Surrogate-model predictions for materials that may not exist (not first-principles results)

[ML-r²SCAN+rVV10] ML Sb2Te3 on an Ag(110) electrode: work of separation without relaxation = 0.87 J m-2
[ML-r²SCAN+rVV10] ML Bi2Te3 on a Ta2Se electrode: work of separation without relaxation = 0.30 J m-2
[ML-r²SCAN+rVV10] monolayer BiOI on MoSi2(110): work of separation without relaxation = 0.59 J m-2
[ML-r²SCAN+rVV10] ML WSi2N4 on a NbC(100) electrode: work of separation without relaxation = 0.43 J m-2
[ML-r²SCAN+rVV10] monolayer arsenene on Cd(0001): work of separation without relaxation = 0.44 J m-2
[ML-r²SCAN+rVV10] ML α-In2Se3 (octahedral In down) on a 1T-TaSe2 electrode: work of separation without relaxation = 0.26 J m-2
[ML-r²SCAN+rVV10] ML BiOBr on a ZrSiTe electrode: work of separation without relaxation = 0.21 J m-2
[ML-r²SCAN+rVV10] monolayer PdSe2 on NiAl(110): work of separation without relaxation = 2.63 J m-2
[ML-r²SCAN+rVV10] ML PtS2 on a TiC(100) electrode: work of separation without relaxation = 0.69 J m-2
[ML-r²SCAN+rVV10] ML PdSe2 on an Ag(110) electrode: work of separation without relaxation = 1.00 J m-2
[ML-r²SCAN+rVV10] ML WSe2 on an Ag(100) electrode: work of separation without relaxation = 0.68 J m-2
[ML-r²SCAN+rVV10] monolayer SnSe on graphite: work of separation without relaxation = 0.35 J m-2
[ML-r²SCAN+rVV10] ML MoSSe (Se side down) on a Hf(0001) electrode: work of separation without relaxation = 2.12 J m-2
[ML-r²SCAN+rVV10] ML ZrS2 on a VN(100) electrode: work of separation without relaxation = 0.86 J m-2
[ML-r²SCAN+rVV10] ML WSi2N4 on an IrTe2 electrode: work of separation without relaxation = 0.29 J m-2
[ML-r²SCAN+rVV10] ML ZrS3 on a RhTe2 electrode: work of separation without relaxation = 0.28 J m-2
[ML-r²SCAN+rVV10] monolayer PtTe2 on Co(0001): work of separation without relaxation = 1.52 J m-2
[ML-r²SCAN+rVV10] ML SnSe2 on a RhTe2 electrode: work of separation without relaxation = 0.33 J m-2
[ML-r²SCAN+rVV10] monolayer BiOI on Fe(110): work of separation without relaxation = 0.75 J m-2
[ML-r²SCAN+rVV10] monolayer ZrS3 on TaC(100): work of separation without relaxation = 0.85 J m-2
[ML-r²SCAN+rVV10] monolayer Sb2Te3 on Ta(110): work of separation without relaxation = 4.02 J m-2
[ML-r²SCAN+rVV10] monolayer BiOCl on 1T-TaS2: work of separation without relaxation = 0.23 J m-2
[ML-r²SCAN+rVV10] monolayer WS2 on ZrTe2: work of separation without relaxation = 0.27 J m-2
[ML-r²SCAN+rVV10] ML GeS on a Ru(0001) electrode: work of separation without relaxation = 2.50 J m-2